Mg3BeSn4N8 (P1) by ML-DFT-r2SCAN → r2SCAN-BTE orientationally averaged lattice thermal conductivity at room temperature in the isotopically pure limit 26 W/m-K